Crystal	Symmetry	System	Functional	Remark	Result
2L-ScHCl	-	-	ML-r2SCAN+rVV10	this method failed a lab check	interlayer separation energy 0.23 J/m2
ScPd₃	No. 221	pair of Pd_Sc and Sc_Pd antisite defects, charge: 0	ML-r2SCAN	-	swap energy ΔE_swap for two nearby atoms 2.1 eV
C40-structured TaSi₂ (10−11) with a V (110) overlayer	-	-	ML-r2SCAN+rVV10	this method failed a lab check	work of separation (WoS) 4.5 J/m2
C49-TiSi2 on AlN(0001)	-	-	ML-r2SCAN	-	interfacial energy σ 2.0 J/m2
β-Ga₂O₃/β-(Al₀.₆₂₅Ga₀.₃₇₅)₂O₃ interface, strained to β-Ga₂O₃ (001)	-	-	an ML model of a dielectric-dependent hybrid with spin–orbit coupling	this method failed a lab check	E_v(first layer) - E_v(second layer) 0.2 eV
C₁₃H₁₁P₃OS	No. 2	-	ML-r2SCAN+rVV10	-	CBM effective mass 5 mₑ
film of Lu₃Ni on a-HfO₂	-	-	ML-r2SCAN	a learned potential made the glass	ideal work of separation with unrelaxed surfaces 4.0 J/m2
AlFeSn₂O₆	No. 148	-	ML-r2SCAN	-	CBM effective mass 0.5 mₑ
Ag16Cu8P8TeS31	P1	-	ML-r2SCAN	-	CBM effective mass 0.4 mₑ
ordered CdSiAs₁.₅P₀.₅	No. 5	at 300 K	ML-r2SCAN+rVV10	-	lattice contribution to thermal conductivity in the isotopically pure limit 8 W m⁻¹ K⁻¹
a-SiO₂–Al₂O₃–Na₂O (78 mol% SiO₂, 20.1 mol% Al₂O₃, 1.8 mol% Na₂O)	-	-	ML-r2SCAN	a learned potential made the glass	static dielectric constant 4.9
TiSnO₄	No. 8	Nb-for-Ti substitution (Nb_{Ti}), in the growth that favours it most	ML-r2SCAN with HSE06 band edges	further charges may be stable	defect formation energy E^f for a mid-gap Fermi level -0.4 eV
ZrRh₄In₃	No. 123	-	ML-r2SCAN+rVV10	-	shear modulus G 64 GPa
Rb₆CoSe₄	No. 186	(10-10) facet	ML-r2SCAN	-	ionization energy 2.1 eV
Cs₁₆Ag₇Bi₈IrCl₄₈	No. 225	-	ML-HSEsol	-	estimated band gap 2.1 eV
amorphous Mg27Te15S35Se23	-	-	ML-r2SCAN+rVV10	a learned potential made the glass	Young's modulus 32 GPa
SrAg₂(CO₃)₂	No. 148	(0001) facet, from the bulk band edges	ML-r2SCAN	-	ionization energy 5.8 eV
ordered Sr₀.₅Ca₀.₅ZnGe	No. 63	(110) facet	ML-r2SCAN	-	surface formation energy 0.9 J/m2
RbNa₂BO₃	No. 59	C-for-O substitution (C_{O})	ML-r2SCAN with HSE06 band edges	further charges may be stable	(1-/0) charge transition level above the VBM 3.7 eV
Ti₃Ni₃SnGe	No. 160	(11-20) facet	ML-r2SCAN+rVV10	-	surface formation energy 2.3 J/m2
film of Ga₃Cr on a-Al₂O₃, with 7 O/nm² at the interface	-	-	ML-r2SCAN	a learned potential made the glass	ideal work of separation with unrelaxed surfaces 2.1 J/m2
FeNi₃ in contact with AlP (110)	-	-	ML-r2SCAN	-	interfacial energy σ 1.3 J/m2
IrTe₂/1L-BiOBr	-	-	ML-r2SCAN+rVV10 with HSE06 band edges	this method failed a lab check	Schottky barrier to the conduction band 0.2 eV
Ni₇Sn₈	No. 10	-	ML-r2SCAN	-	bulk elastic modulus 118 GPa
Ge (110) covered by NaLuS₂ (10-14), lattice match 2	-	-	ML-r2SCAN+rVV10 with HSE06 band edges	-	E_v(film) - E_v(substrate) -2.2 eV
a-Si₁₉Sb₈Te₁₂S₆₁ (at.%)	-	-	ML-r2SCAN+rVV10	a learned potential made the glass	density (d) 2.8 g/cm³
Ca₃LaMgPd	No. 186	-	ML-r2SCAN	-	E_form -0.3 eV atom⁻¹
Co₂Pd	No. 194	(0001) facet	ML-r2SCAN	-	ΔE_O* (r2SCAN) 0.9 eV
rubidium lithium sulfate	No. 14	-	ML-r2SCAN	-	hole effective mass m_p* 14 mₑ
a-Ge₉As₁₄Sb₇Te₇₀ (at.%)	-	-	ML-HSE06	a learned potential made the glass	estimated band gap excluding tail states 1.2 eV
TlNb₂PS₁₀	No. 7	pair of P_Tl and Tl_P antisite defects, charge: 0	ML-r2SCAN+rVV10	-	swap energy ΔE_swap for two nearby atoms 2.8 eV
VNi₂ in contact with Ga₂AsP (001)	-	-	ML-r2SCAN with HSE06 band edges	this method failed a lab check	Schottky barrier to the conduction band 1.1 eV